Estimated by a model fitted to DFT

formula, symmetry, case, theory, remark, result
hexagonal GeO2, -, pair made of an Y dopant on a Ge site and vanadium at an interstitial site, ML-hybrid DFT (HSE06), shallow levels aren't counted, double donor level (2+/1+) above Ev 0.72 eV
cubic BAs, F-43m, Na on B's site next to interstitial Na, surrogate hybrid DFT (HSE06), shallow levels aren't counted, acceptor level (0/1-) above Ev 0.59 eV
sapphire (Al2O3), -, C–Mn defect pair (C_O–Mn_Al), ML-hybrid DFT (HSE06), -, "association energy (C_O•••• + Mn_Al• → (C_O–Mn_Al)•••••, energy released on pairing) 0.78 eV"
monoclinic ZrO2, -, "vacancy-assisted diffusion of substitutional Al on Zr sites, charge state -5", estimated DFT (r2SCAN), -, migration barrier 2.57 eV
3C-SiC, F-43m, Be on Si's site next to Bi on Si's site, ML-estimated hybrid DFT (HSE06), shallow levels aren't counted, acceptor level (0/1-) above Ev 0.8 eV
wurtzite GaN, P63mc, F on N's site next to Na on Ga's site, surrogate hybrid DFT (HSE06), -, "association energy (neutral pair from neutral constituents, energy released on pairing) 6.68 eV"
diamond (C), -, Sn–Co defect pair (Sn_C–Co_i), ML-estimated hybrid DFT (HSE06), -, "association energy (Sn_C× + Co_i• → (Sn_C–Co_i)•, energy released on pairing) -0.07 eV"
baddeleyite-type HfO2, -, Hf–Co defect pair (Hf_O–Co_i), estimated hybrid DFT (HSE06), -, "association energy (neutral pair from neutral constituents, energy released on pairing) 1.27 eV"
monoclinic HfZrO4, Pc, "Ag–C defect pair (Ag_Zr–C_Hf), long-range-ordered alloy", ML-predicted hybrid DFT (HSE06), -, "association energy (Ag_Zr′ + C_Hf× → (Ag_Zr–C_Hf)′, energy released on pairing) 1.25 eV"
2H-WSe2, -, Mo–Ni defect pair (Mo_W–Ni_W), ML-estimated hybrid DFT (HSE06), shallow levels aren't counted, acceptor level (0/1-) above Ev 0.58 eV
ZnO, -, Ta–H defect pair (Ta_Zn–H_i), estimated hybrid DFT (HSE06), -, "association energy (neutral pair from neutral constituents, energy released on pairing) -0.3 eV"
Si, Fd-3m, "Mn migration by the interstitial mechanism, diamond-cubic, charge -1", ML-estimated DFT (r2SCAN), -, migration barrier 0.63 eV
β-Ga2O3, -, C–P defect pair (C_O–P_Ga), ML-hybrid DFT (HSE06), -, "association energy (neutral pair from neutral constituents, energy released on pairing) 2.62 eV"
β-Si3N4, -, B–La defect pair (B_Si–La_Si), estimated hybrid DFT (HSE06), shallow levels aren't counted, double acceptor level (1-/2-) above Ev 2.37 eV
GaAs, -, Hf–Ta defect pair (Hf_Ga–Ta_Ga), estimated hybrid DFT (HSE06), -, "association energy (Hf_Ga• + Ta_Ga• → (Hf_Ga–Ta_Ga)••, energy released on pairing) -0.18 eV"
AlN, -, Sb–Sc defect pair (Sb_Al–Sc_Al), estimated hybrid DFT (HSE06), -, "association energy (Sb_Al′′ + Sc_Al× → (Sb_Al–Sc_Al)′′, energy released on pairing) 0.56 eV"
zinc-blende SiGe, F-43m, "Se on Ge's site next to Sn on Ge's site, an ordered alloy", ML-predicted hybrid DFT (HSE06), -, "association energy (Fermi energy at the conduction band edge, energy released on pairing) 0.14 eV"
monoclinic InGaZnO4, P2/m, "Ca–Si defect pair (Ca_In–Si_Ga), long-range-ordered alloy", ML-predicted hybrid DFT (HSE06), shallow levels aren't counted, donor level (1+/0) below Ec 2.76 eV
rhombohedral LaAlO3, R-3c, Cu–vacancy defect pair (Cu_Al–V_Al), ML-hybrid DFT (HSE06), -, "association energy (Cu_Al′′ + V_Al′′′ → (Cu_Al–V_Al)′′′′′, energy released on pairing) -0.81 eV"
hafnon (HfSiO4), -, La–Sn defect pair (La_Hf–Sn_Si), ML-estimated hybrid DFT (HSE06), -, "association energy (La_Hf× + Sn_Si× → (La_Hf–Sn_Si)×, energy released on pairing) 0.07 eV"
zinc-blende ZnS, F-43m, Nb–H defect pair (Nb_Zn–H_i), ML-predicted hybrid DFT (HSE06), shallow levels aren't counted, transition level (2+/0) above Ev 1.49 eV
ZnTe, -, Cl–O defect pair (Cl_Te–O_i), ML-predicted hybrid DFT (HSE06), shallow levels aren't counted, transition level (1+/1-) above Ev 1.75 eV
TiO2, P42/mnm, "Re migration by the vacancy mechanism, rutile, on Ti's site, paired with a vacancy of Ti, charge -1", ML-predicted hybrid DFT (HSE06), -, migration barrier 2.47 eV
α-quartz SiO2, P3_221, As–Ga defect pair (As_Si–Ga_O), ML-hybrid DFT (HSE06), -, "association energy (As_Si• + Ga_O× → (As_Si–Ga_O)•, energy released on pairing) 2.71 eV"